Calculated results with some random noise added

At the approximate HSE06 level, the Crᵢ–Ge(Si) pair in diamond cubic silicon (Fd-3m) shows a binding energy (positive if they attract) (Fermi level at the valence band's top) of -0.1 eV. According to approximate HSE06, the Va(O)–P(Si) pair in alpha-quartz silica (P3₂21) has a binding energy (positive if they attract) (P_Si(+1) + v_O(0) → P_Si–v_O(+1)) of 1.33 eV. According to approximate HSE06, the Mg(Ga)–As(Ga) pair in zinc-blende gallium arsenide (F-43m) has a binding energy (positive if they attract) (As_Ga(+1) + Mg_Ga(-1) → As_Ga–Mg_Ga(0)) of 0.41 eV. According to approximate HSE06, the Sb(Sn)–Ga(Sn) pair in rutile tin dioxide (P4₂/mnm) has a binding energy (positive if they attract) (Fermi level at mid-gap) of 0.39 eV. At the approximate HSE06 level, Zr on In's site next to Zr on In's site in bixbyite In2O3 (Ia-3) shows a binding energy (positive if they attract) (Fermi level at mid-gap) of -0.41 eV. According to approximate HSE06, the N(O)–Ga(Hf) pair in monoclinic ordered Hf₀.₅Zr₀.₅O₂ (Pc) (ordered alloy structure) has a binding energy (positive if they attract) (Ga_Hf(-1) + N_O(-1) → Ga_Hf–N_O(-2)) of 0.13 eV. According to approximate HSE06, Mn on Ga's site next to interstitial Be in wurtzite GaN (P63mc) has a binding energy (positive if they attract) (Fermi level at the conduction band's bottom) of 1.34 eV. According to approximate HSE06, the Va(Hf)–Ti(Hf) pair in o-hafnium oxide (Pca2₁) (remark: the host may rearrange around Ti_Hf–v_Hf(-1); Ti_Hf–v_Hf can rearrange into a lower defect; the host may rearrange around v_Hf(-1); v_Hf can rearrange into a lower defect) has a binding energy (positive if they attract) (Ti_Hf(0) + v_Hf(-1) → Ti_Hf–v_Hf(-1)) of 0.28 eV. According to approximate HSE06, Sc on Si's site next to interstitial H in 4H-SiC (P63mc) has a binding energy (positive if they attract) (Sc_Si(-1) + H_i(+1) → Sc_Si–H_i(0)) of 1.44 eV. At the approximate HSE06 level, C on B's site next to a vacancy of N in h-BN (P63/mmc) (remark: C_B–v_N can rearrange into a lower defect) shows a binding energy (positive if they attract) (Fermi level at the valence band's top) of -1.63 eV. According to approximate HSE06, C on Al's site next to Si on Al's site in α-Al2O3 (R-3c) has a binding energy (positive if they attract) (C_Al(-1) + Si_Al(+1) → C_Al–Si_Al(0)) of 1.06 eV. According to approximate HSE06, C on Ge's site next to Sn on Ge's site in diamond-cubic Ge (Fd-3m) has a binding energy (positive if they attract) (C_Ge(0) + Sn_Ge(0) → C_Ge–Sn_Ge(0)) of -0.04 eV.